# ML estimates

| Compound | Symmetry | Theory | Optical dielectric constant |
|---|---|---|---|
| Tb4N2S3 | C2/m | ML-DFT-HSE06 | 5.66 |
| ordered Bi2Se1.5S1.5 | Pmc2_1 | ML-DFT-r2SCAN | 13.4 |